However they are worded, all statements below give machine-learned estimates of the named method's results, not calculations or measurements. Some random noise has been added.

[surrogate HSE06] The binding energy for a single Ni atom replacing Ge in the first coordination shell of one Br atom in place of a host Si atom in SiGe, ordered as zinc blende (the real alloy is random) (remark: all defects neutral) is about 2.0 eV.
The pair binding energy (neutral charge states, negative if unbound) obtained with surrogate HSE06 for substitutional Na immediately neighbouring substitutional Sr on the Si site in Si (Fd-3m) is 2.9 eV.
With exchange and correlation described by surrogate HSE06, the neutral-pair binding energy (positive when the pair is more stable than its separate neutral parts) for a vacancy left by a missing Ge atom in the first coordination shell of Co occupying one Si site in SiGe, ordered as zinc blende (the real alloy is random) is 1.7 eV.
Q: What is the surrogate HSE06 interstitial trapping energy for the vacancy-centred GeV cluster in Si (Fd-3m) with one Ta atom in an interstitial position attached (remark: all defects neutral)? A: 3.1 eV.
